Estimates for ideal, clean interfaces

ML-predicted r2SCAN+rVV10 run on film of Ni(111) on LaAlO₃(10−14) (remark: this method failed a lab check: a work of adhesion's change between two substrates) finished: work of separation = 1.48 J m⁻²
ML-predicted r2SCAN+rVV10 run on R-3m Ti5Al2C3(0001) on Pm-3m AuZn(110) finished: work of separation = 3.81 J m⁻²
ML-predicted r2SCAN+rVV10 run on BaCu₄S₃(011)/tetragonal BaTiO₃(210) interface finished: work of separation = 1.1 J m⁻²
ML-predicted r2SCAN+rVV10 run on CrB₄(001)/Li₂Se(111) interface (remark: this method failed a lab check: work of separation) finished: work of separation = 0.89 J m⁻²
ML-predicted r2SCAN+rVV10 run on cubic La(111)/WSi₂(101) interface finished: work of separation = 3.22 J m⁻²
ML-predicted r2SCAN+rVV10 run on film of Zr(0001) on MoB(112) (remark: this method has passed no lab check, and failed one on pairs that react) finished: work of separation = 4.38 J m⁻²
ML-predicted r2SCAN+rVV10 run on P-3m1 La2O3(01-11) on R-3m KErS2(0001) finished: work of separation = 0.33 J m⁻²
ML-predicted r2SCAN+rVV10 run on TaGe₂(10-10)/Pd(111) interface finished: work of separation = 3.94 J m⁻²
ML-predicted r2SCAN+rVV10 run on Ti(0001)/Sb(0001) interface finished: work of separation = 1.87 J m⁻²
ML-predicted r2SCAN+rVV10 run on ScGe(111)/SiTe₂(0001) interface finished: work of separation = 1.08 J m⁻²
ML-predicted r2SCAN+rVV10 run on CrO₂(100)/LaYO₃(100) interface (remark: this method failed a lab check: work of separation) finished: work of separation = 1.95 J m⁻²
ML-predicted r2SCAN+rVV10 run on hexagonal Co(0001)/LaRh(010) interface finished: work of separation = 2.57 J m⁻²
ML-predicted r2SCAN+rVV10 run on CuPd(110) on Li2O(111) (antifluorite structure) (remark: this method failed a lab check: a work of adhesion's change between two substrates) finished: work of separation = 0.87 J m⁻²
ML-predicted r2SCAN+rVV10 run on PtSn(10-11)/YbHg(100) interface finished: work of separation = 3.19 J m⁻²
ML-predicted r2SCAN+rVV10 run on MnPt(110)/TlBr(110) interface (remark: this method failed a lab check: work of separation) finished: work of separation = 0.95 J m⁻²
ML-predicted r2SCAN+rVV10 run on Pm-3m ScPt3(100) on P-43m Cu3NbSe4(100) (remark: this method failed a lab check: work of separation) finished: work of separation = 1.66 J m⁻²
ML-predicted r2SCAN+rVV10 run on Pm-3m PrCd(110) on Fd-3m Ca2Ta2O7(110) (remark: this method failed a lab check: work of separation) finished: work of separation = 1.24 J m⁻²
ML-predicted r2SCAN+rVV10 run on R-3m Bi(01-12) on I41/amd WB(001) finished: work of separation = 1.63 J m⁻²
ML-predicted r2SCAN+rVV10 run on MoSi₂(001)/Ti₂GaC(10-10) interface finished: work of separation = 2.7 J m⁻²
ML-predicted r2SCAN+rVV10 run on CoB(210)/CoPt(100) interface finished: work of separation = 4.27 J m⁻²
ML-predicted r2SCAN+rVV10 run on Ir(100)/YRh₂(110) interface finished: work of separation = 4.49 J m⁻²
ML-predicted r2SCAN+rVV10 run on Mo₅Si₃(110)/MgPd(100) interface finished: work of separation = 3.77 J m⁻²
ML-predicted r2SCAN+rVV10 run on ScGe₂(010)/CdZnTe₂(001) [zincblende (100)] interface (remark: this method failed a lab check: work of separation) finished: work of separation = 1.08 J m⁻²
ML-predicted r2SCAN+rVV10 run on Cu(100)/ZrSi(010) interface finished: work of separation = 2.93 J m⁻²